Surrogate-model predictions

film of Pd₂₀Te₇(112̄0) [R3̄] on MoO₂(100) [P4₂/mnm]; surrogate r2SCAN+rVV10; work of separation per unit area: 0.89 J/m2
P42/nmc Nb4O5(201) on P63/mmc Zr(0001); surrogate r2SCAN+rVV10; work of separation per unit area: 3.38 J/m2
film of Pt₃Te₄(0001) [R3̄m] on ThNi₂(0001) [P6/mmm]; surrogate r2SCAN+rVV10; work of separation per unit area: 2.41 J/m2
film of MoGe₂(001) [Pnma] on W₂C(101) [Pbcn]; surrogate r2SCAN+rVV10; work of separation per unit area: 4.54 J/m2
V(110) on MgO(110) (rock salt structure); surrogate r2SCAN+rVV10 (remark: this method failed a lab check: a work of adhesion's change between two substrates); interface separation energy: 2.86 J/m2
film of WN(101̄0) [P6̄m2] on NdB₃O₆(101̄) [C2/c]; surrogate r2SCAN+rVV10 (remark: this method failed a lab check: work of separation); work of separation per unit area: 0.69 J/m2
film of Zn₂SnO₄(100) [Imma] [spinel (110)] on RbIO₃(112̄0) [R3m]; surrogate r2SCAN+rVV10; work of separation per unit area: 1.01 J/m2
Fm-3m Ni(111) on I4/mmm Gd2BiO2(103); surrogate r2SCAN+rVV10; work of separation per unit area: 2.07 J/m2
Hf-terminated HfB₂(0001) with a Ba(110) overlayer; surrogate r2SCAN+rVV10 (remark: this method has passed no lab check, and failed one on pairs that react); interface separation energy: 1.8 J/m2
film of Na(110) [Im3̄m] on Ta₄AlC₃(0001) [P6₃/mmc]; surrogate r2SCAN+rVV10; work of separation per unit area: 1.42 J/m2
film of Ti₂AlN(0001) [P6₃/mmc] on Ta₃N₅(001) [Cmcm]; surrogate r2SCAN+rVV10 (remark: this method failed a lab check: work of separation); work of separation per unit area: 4.77 J/m2
film of Mn₂Au(001) [I4/mmm] on SrZnO₂(101) [Pnma]; surrogate r2SCAN+rVV10 (remark: this method failed a lab check: work of separation); work of separation per unit area: 2.14 J/m2
film of PrCd(111) [Pm3̄m] on WN(0001) [P6̄m2]; surrogate r2SCAN+rVV10; work of separation per unit area: 3.91 J/m2
film of In(101) [I4/mmm] on TiTe₂(0001) [P3̄m1]; surrogate r2SCAN+rVV10; work of separation per unit area: 0.55 J/m2
film of Zr₂InN(101̄0) [P6₃/mmc] on NiS(022̄1) [R3m]; surrogate r2SCAN+rVV10; work of separation per unit area: 2.28 J/m2
P3121 Te(10-10) on R-3m RbErS2(10-14); surrogate r2SCAN+rVV10; work of separation per unit area: 0.36 J/m2